These calculated values have been blurred a little, so none is exact

* α-Al₂O₃, F dopant on an O site next to a Mg dopant on an Al site (FO–MgAl): approximate hybrid DFT (HSE06) (+/0) charge transition level above the VBM 0.27 eV
* monoclinic O₂Zr (#14), Mg dopant on a Zr site next to a Mg dopant on a Zr site (MgZr–MgZr): approximate hybrid DFT (HSE06) (remark: the host may rearrange around Mg_Zr–Mg_Zr(0); the host may rearrange around Mg_Zr–Mg_Zr(-1)) (0/−) charge transition level above the VBM 1.19 eV
* HfZrO4 (Pc), N on O's site next to Ta on Hf's site, an ordered alloy: approximate hybrid DFT (HSE06) (−/2−) charge transition level above the VBM 4.61 eV
* hafnon (HfO₄Si), La dopant on a Hf site (LaHf): approximate hybrid DFT (HSE06) (0/−) charge transition level above the VBM 0.45 eV
* diamond cubic Si (Fd-3m), B on Si's site next to Se on Si's site: approximate hybrid DFT (HSE06) (remark: at or just beyond a band edge in HSE06) (0/−) charge transition level above the VBM 1.42 eV
* HfO₂ (#29), Ti dopant on a Hf site next to H in an interstitial position (Ti_Hf–Hᵢ): approximate hybrid DFT (HSE06) (+/0) charge transition level above the VBM 3.19 eV
* 4H-CSi (#186), Ge dopant on a Si site next to O in an interstitial position (Ge_Si–Oᵢ): approximate hybrid DFT (HSE06) (remark: at or just beyond a band edge in HSE06) (2+/+) charge transition level above the VBM -0.33 eV
* beta-N₄Si₃, B dopant on a Si site next to a Hf dopant on a Si site (BSi–HfSi): approximate hybrid DFT (HSE06) (0/−) charge transition level above the VBM 0.93 eV
* cubic Y2O3 (Ia-3), N on O's site next to a vacancy of O: approximate hybrid DFT (HSE06) (remark: N_O–v_O(+6) has rearranged away from the named sites; N_O–v_O(+6) may not be converged; N_O–v_O(+5) may not be converged) (6+/5+) charge transition level above the VBM 0.8 eV
* zinc-blende AlAs, O dopant on an As site next to a vacancy on the As sublattice (OAs–VAs): approximate hybrid DFT (HSE06) (remark: the host may rearrange around O_As–v_As(0); the host may rearrange around O_As–v_As(-1); O_As–v_As can rearrange into a lower defect) (0/−) charge transition level above the VBM 2.13 eV
* Si2N2O (Cmc21), B on Si's site next to P on Si's site: approximate hybrid DFT (HSE06) (0/2−) charge transition level above the VBM 5.28 eV
* beta-Ga₂O₃ (#12), Al dopant on a Ga site next to an O interstitial (Al_Ga–Oᵢ): approximate hybrid DFT (HSE06) (remark: the host may rearrange around Al_Ga–O_i(+2)) (2+/+) charge transition level above the VBM 0.42 eV